Approximate values: calculated results with some random noise added.

Next is Li as an interstitial at the interface of GaAs on Ge(110) (1.46×10¹⁴ per cm²), where approximate HSE puts the interfacial segregation energy (Ge bulk reference) at -0.01 eV.
The approximate r²SCAN prediction for the interfacial segregation energy (Si bulk reference) of the Si0.75Ge0.25/Si(110) interface containing Li interstitials (0.6×10¹⁴ per cm²) (remark: the alloy is an ordered stand-in) is -0.04 eV.
For reference, the approximate r²SCAN segregation energy from bulk GaAs for AlAs on (001) GaAs with N substitution for As at the interface (1.56×10¹⁴ per cm²) is -1.22 eV.
The approximate HSE prediction for the segregation energy from bulk AlN of AlN on (0001) GaN with P substitution for N at the interface (2.85×10¹⁴ per cm²) is about -1.31 eV.
The approximate HSE data give the segregation energy from bulk GaAs for the GaAs/Ge(110) interface containing O interstitials (1.46×10¹⁴ per cm²) as -0.69 eV.
System: cadmium sitting on aluminum or gallium sites where the Al0.25Ga0.75As layer meets the underlying GaAs(001) (0.78×10¹⁴ per cm²); functional: approximate r²SCAN; segregation energy from bulk Al0.25Ga0.75As: about -0.03 eV.
